Machine-learning estimates, not calculations

Interstitial carbon (C_i) diffusion in bixbyite scandia (space group Ia-3) (net charge 0) was studied in ML-predicted DFT-HSE06, where its migration barrier equals 2.45 eV.
Within ML-estimated DFT-r2SCAN, interstitial tantalum (Ta_i) diffusion in aluminum arsenide (triply positive) is found to have a migration barrier of 1.67 eV.
Interstitial zirconium (Zr_i) diffusion in zinc telluride (net charge 0) was studied in ML-DFT-r2SCAN, where its migration barrier equals 1.39 eV.
Within ML-estimated DFT-r2SCAN, interstitial carbon (C_i) diffusion in aluminum nitride (net charge +4) is found to have a migration barrier of 2 eV.
Interstitial vanadium diffusion in wurtzite beryllium oxide (space group P63mc) (triply positive) was studied in ML-DFT-r2SCAN, where its migration barrier equals 1.84 eV.
Within surrogate DFT-r2SCAN, migration of the F_Mo–V_Mo pair in molybdenum is found to have a migration barrier of 1.19 eV.
Within ML-DFT-HSE06, interstitial sulfur (S_i) diffusion in cuprite copper(I) oxide (space group Pn-3m) (doubly positive) is found to have a migration barrier of 0.93 eV.
Migration of the Se_O–V_O pair in zinc oxide (net charge 0) was studied in estimated DFT-r2SCAN, where its migration barrier equals 2.71 eV.